Estimates, from a fitted model

For each compound: ML-estimated band-gap energy [electron volts]; ML-estimated Debye temperature Θ_D [kelvins]
FeZnW3O8: 1.24, 394
Ba4InAg0.6Li0.4Se6: 2.32, 195
KCu$_{0.75}$Cd$_{0.25}$Cl$_3$: 2.04, 195
Sn$_3$NiTl$_2$Se$_8$: 1.07, 160
AgNdSe$_{1.94}$S$_{0.06}$: 1.64, 212
DyGaTe3: 0.79, 174
KSbTe$_3$: 0.82, 137
CdSi$_{0.4}$Sn$_{0.6}$P$_2$: 1.74, 315
Y2Se0.5S2.5: 2.73, 306
InAgS$_{1.6}$Se$_{0.4}$ [R-3m]: 1.63, 207
FeLi$_3$B$_2$O$_6$: 2.91, 599
Cu$_2$Ga$_{0.04}$Ge$_{0.96}$Se$_3$: 1.07, 242
InScO$_3$: 4.06, 510
Rb$_2$CdSi$_{0.95}$Ge$_{0.05}$S$_4$: 3.40, 197
La$_5$P$_2$S$_9$Br$_3$: 3.00, 242
Ba3S3ClO8: 5.33, 280
Cu$_4$Y$_4$Cs$_2$S$_9$: 2.10, 282
Bi1.81Sb0.19Te3: 0.17, 160
Ga$_2$Al$_2$BaS$_7$: 3.84, 288
CsPb$_2$Cl$_{1.4}$Br$_{3.6}$: 3.83, 117
Os$_2$Tl$_6$SO$_6$ [P-1]: 1.12, 136
Al$_{0.6272}$Fe$_{0.0128}$In$_{0.13}$Ga$_{0.23}$N: 3.59, 706
BaIn2SnAs4: 0.63, 218
Cs2Zn0.97Cd0.03Si3Te8: 1.70, 136
Li2Al2GeS6: 3.83, 345
Cd0.7Zn0.3O: 2.61, 335
PPb$_{0.95}$In$_{0.05}$Se$_3$: 1.77, 158
NaSbS$_2$O$_8$: 4.60, 297
K$_2$PdBr$_{3.11}$Cl$_{0.89}$: 1.69, 155
SbAgSI$_2$: 1.77, 135
Sb$_5$O$_7$Br: 2.87, 228
Ag$_6$Ba$_5$Si$_3$Se$_2$S$_{16}$: 2.56, 227